Estimates from a network trained on simulations for real and hypothetical materials.

With ML-DFT-r2SCAN, we obtain for cubic Ir₂La₂O₇ [No. 227] an unscreened plasma frequency of 1.53 eV.
Calculations on amorphous Zr50Pt44Ti6 with ML-DFT-r2SCAN (remark: a learned potential made the glass) yield a density of 11.35 g/cm^3.
Calculations on europium on the calcium site in orthorhombic CaSr₂P₂ [No. 72] (optimal growth conditions for forming the defect) with ML-r²SCAN+rVV10 with HSE06 band edges (remark: further charges may be stable) yield an E_form (EF at midgap) of 0.23 eV.
With ML-DFT-r2SCAN, we obtain for tetragonal Ti₂CaBaN₄ [No. 99] an electronic contribution to the dielectric constant of 7.58.